Estimated by a model fitted to DFT

| Formula | Space group | Case | Functional | Remark | Result |
|---|---|---|---|---|---|
| zinc-blende GaSb | F-43m | C on Sb's site next to interstitial vanadium (V, which isn't a vacancy) | surrogate HSE | - | binding energy (positive if they attract) (C_Sb(-1) + vanadium_i(0) → C_Sb–vanadium_i(-1)) 0.4 eV |
| hexagonal GaN | - | P on Ga's site next to interstitial H | ML-predicted HSE06 | shallow levels aren't counted | transition level above valence band (+3/+1) 1.57 eV |